Values estimated by a neural network for real and hypothetical materials (not simulated directly)

[ML-HSE06] In2WO6 (space group P42/mnm), (100) surface, from the bulk band edges: valence band maximum below the vacuum level = 8.97 eV